## SrYCuSe₂S in Cmcm
ML-r2SCAN and r2SCAN+rVV10 results
optical birefringence: 0.121

## RbAlAs₂O₇ in P2/c
ML-HSE06 results
optical birefringence: 0.028

## MgCdTe2 in I-42d
ML-HSE06 results
optical birefringence: 0.008

## MgPb₃Se₄ in Cmmm
ML-HSEsol, of the electrons alone, at long wavelengths results
optical birefringence: 0.076

## PtHfTeSe₆ in P1
ML-HSE06 results
optical birefringence: 1.090

## Er₂Cu(SO₄)₂(SeO₃)₂ in P1̄
ML-r2SCAN and HSE06 results
optical birefringence: 0.096

## Li4Y3SbF16 in P-4
ML-r2SCAN+rVV10 and HSE06 results
optical birefringence: 0.019

## FeB₂S₄O₁₆ in P2₁/c
ML-r2SCAN+U and HSE06 results
optical birefringence: 0.021